Surrogate-model predictions for materials that may not exist:

Formula, Functional, Remark, Zero-frequency dielectric constant
non-crystalline Mg0.95B0.05O0.624N0.267, ML-r2SCAN, a learned potential made the glass, 10.6
non-crystalline Ge25Se69Te6, ML-r2SCAN, a learned potential made the glass, 8.5
amorphous Ge43S23Si9Se25, ML-r2SCAN, a learned potential made the glass, 15.7
non-crystalline 60HfO2-40TiO2 (mol%), ML-r2SCAN, a learned potential made the glass, 22.6
non-crystalline 56ZnO-28MgO-16HfO2 (mol%), ML-r2SCAN, a learned potential made the glass, 13.4
non-crystalline 83.9SiO2-4.8La2O3-8.6CaO-2.7P2O5 (mol%), ML-r2SCAN, a learned potential made the glass, 5.87
non-crystalline 52.3HfO2-34.1SiO2-13.6Al2O3 (mol%), ML-r2SCAN, a learned potential made the glass, 10.8
non-crystalline 76.5WO3-13Y2O3-10.5Ga2O3 (mol%), ML-r2SCAN, a learned potential made the glass, 10.5
non-crystalline 55.3TiO2-38.3SiO2-6.4P2O5 (mol%), ML-r2SCAN, a learned potential made the glass, 10.2
non-crystalline 80.9ZnO-6.4In2O3-12.8SiO2 (mol%), ML-r2SCAN, a learned potential made the glass, 11.8
non-crystalline 60TeO2-12.9Ta2O5-22.4ZrO2-4.7La2O3 (mol%), ML-r2SCAN, a learned potential made the glass, 19.7
amorphous Te90Ba10 oxide, ML-r2SCAN, a learned potential made the glass, 23.0
non-crystalline 64.9SnO2-28.7ZnO-6.4In2O3 (mol%), ML-r2SCAN, a learned potential made the glass, 14.9
amorphous Al58Si33Y9 oxide, ML-r2SCAN, a learned potential made the glass, 7.5
non-crystalline 74TiO2-26GeO2 (mol%), ML-r2SCAN, a learned potential made the glass, 20.2
non-crystalline 49.3Nb2O5-50.7HfO2 (mol%), ML-r2SCAN, a learned potential made the glass, 20.5
non-crystalline B35C37N28 (ρ = 2.530 g/cm³), ML-r2SCAN, a learned potential made the glass, 9.7
non-crystalline 70.1WO3-27.3Bi2O3-2.6Li2O (mol%), ML-r2SCAN, a learned potential made the glass, 17.4
non-crystalline Hf0.8W0.2O1.573N0.418, ML-r2SCAN, a learned potential made the glass, 20.0
amorphous N53H15Ga20C12 at 2.621 g/cm³, ML-r2SCAN, a learned potential made the glass, 9.8
non-crystalline 33.3Nb2O5-29.3ZrO2-22.7HfO2-14.7SrO (mol%), ML-r2SCAN, a learned potential made the glass, 20.7
amorphous Y51Ti43Nb6 oxide, ML-r2SCAN, a learned potential made the glass, 23.0
non-crystalline 31.6In2O3-32.9HfO2-26.3ZnO-9.2SnO2 (mol%), ML-r2SCAN, a learned potential made the glass, 16.8
non-crystalline 72.6SiO2-27.4Ta2O5 (mol%), ML-r2SCAN, a learned potential made the glass, 8.0